Rough figures, taken from calculations and perturbed at random

## monoclinic Ga2O3, Zn–H complex (Zn_{Ga}–H_{i})
approximate hybrid DFT (HSE06) results
pairing energy ((Zn_{Ga}-H_{i})^0 from Zn_{Ga}^-1 + H_{i}^+1, energy released on pairing): 0.67 eV

## 4H-SiC, S–F complex (S_{C}–F_{i})
approximate hybrid DFT (HSE06) results
pairing energy (neutral pair from neutral constituents, energy released on pairing): 2.97 eV

## bixbyite In2O3 in Ia-3, Zn–vacancy complex (ZnIn–VIn)
approximate hybrid DFT (HSE06) results
remark: the host may rearrange around Zn_In–v_In(0)
pairing energy (neutral pair from neutral constituents, energy released on pairing): 0.74 eV

## rutile TiO2, Al–vacancy complex (AlTi–VO)
approximate hybrid DFT (HSE06) results
remark: sensitive to the host's soft mode
pairing energy ((Al_{Ti}-Va_{O})^0 from Al_{Ti}^-1 + Va_{O}^+1, energy released on pairing): 0.03 eV

## AlAs, Te–vacancy complex (TeAs–VAl)
approximate hybrid DFT (HSE06) results
remark: v_Al can rearrange into a lower defect
pairing energy ((Te_{As}-Va_{Al})^-2 from Te_{As}^+1 + Va_{Al}^-3, energy released on pairing): 1.69 eV

## zinc-blende Si0.5Ge0.5, B–H complex (B_{Si}–H_{i}), alloy with ordered site occupancy
approximate hybrid DFT (HSE06) results
remark: B_Si–H_i(0) can rearrange into a lower defect; B_Si(-1) can rearrange into a lower defect
pairing energy (neutral pair from neutral constituents, energy released on pairing): 1.91 eV

## monoclinic HfO2 in P2_1/c, Ba–F complex (Ba_{Hf}–F_{i})
approximate hybrid DFT (HSE06) results
remark: Ba_Hf–F_i can rearrange into a lower defect; the host may rearrange around Ba_Hf(+1); a lower state of Ba_Hf(+1) may be missing; F_i(+1) can rearrange into a lower defect; F_i can rearrange into a lower defect
pairing energy (Fermi level at the host's own trapped hole's level, energy released on pairing): 0.71 eV

## ordered Hf0.5Zr0.5O2 in Pc, Ta–Y complex (TaHf–YHf), alloy with ordered site occupancy
approximate hybrid DFT (HSE06) results
pairing energy (EF at midgap, energy released on pairing): 0.35 eV

## diamond-cubic Ge in Fd-3m, interstitial O next to interstitial O
approximate hybrid DFT (HSE06) results
pairing energy (EF at midgap, energy released on pairing): 0.6 eV

## Si, C–N complex (C_{Si}–N_{i})
approximate hybrid DFT (HSE06) results
pairing energy ((C_{Si}-N_{i})^-1 from C_{Si}^0 + N_{i}^-1, energy released on pairing): 0.75 eV

## 2H-WS2 in P6_3/mmc, C–Mo complex (CS–MoW)
approximate hybrid DFT (HSE06) results
pairing energy (EF at the CBM, energy released on pairing): -0.11 eV

## wurtzite GaN in P63mc, P on N's site next to interstitial F
approximate hybrid DFT (HSE06) results
remark: F_i can rearrange into a lower defect
pairing energy ((P_{N}-F_{i})^+1 from P_{N}^0 + F_{i}^+1, energy released on pairing): 1.95 eV